According to ML-r2SCAN meta-GGA, Sr2Pd3Ga [No. 194] has an interband ε2 (0.75 eV) of 42.3.
At the ML-r2SCAN+rVV10 level, CsNbWO5F2 [No. 8] shows a cohesive energy of 6.10 eV/atom.
According to ML-r2SCAN+rVV10 shifted to the HSE06 gap, Lu2Te5O13 [P-1] has a predicted onset above band gap of 0.134 eV.
At the ML-r2SCAN shifted to the HSE06 gap level, Na2CeHgSe4 [No. 10] shows a refractive index at 589 nm of 3.13.
At the ML-r2SCAN shifted to the HSE06 gap+SOC level, Pb3Se2Br2 [No. 12] shows a direct absorption at 589 nm of 16.5 per μm.
According to ML-r2SCAN+rVV10, Na2PdBr6 [No. 162] has a distance to the next valence band of 0.001 eV.
According to ML-r2SCAN meta-GGA, Zn2FeMoPt4 [No. 121] has a log moment slope with log volume of 0.54.
At the ML-r2SCAN+rVV10 and r2SCAN level, MgC2Se2O6F6 [R-3] shows a strongest infrared line of 1127 cm-1.
At the ML-r2SCAN meta-GGA level, Sc2As3Si4 [No. 36] shows a lowest plasma frequency of 1.36 eV.
According to ML-r2SCAN+U, Ca2ZrTiMn2Zn2O12 [P21/c] has a density of 5.06 g/cm³.
At the ML-r2SCAN meta-GGA level, Ca2Au4In3Si [P-4m2] shows an interband ε2 (0.75 eV) of 54.
At the ML-r2SCAN meta-GGA level, GeF4 [No. 43] shows an elastic constant (C12) of 13 GPa.
According to ML-r2SCAN meta-GGA, Sc2In9GaSi2Bi2 [No. 14] has a reflectance (550 nm) of 70.8 %.
According to ML-r2SCAN meta-GGA, V6GaAl5 [No. 71] has a log moment slope with log volume of 1.97.
According to ML-r2SCAN meta-GGA, Ca5Er2Bi [No. 147] has a least unscreened plasma energy over polarisations of 1.29 eV.
At the ML-r2SCAN meta-GGA level, ordered LaIn0.75Ga0.25 [No. 25] shows an elastic constant (C66) of 50.5 GPa.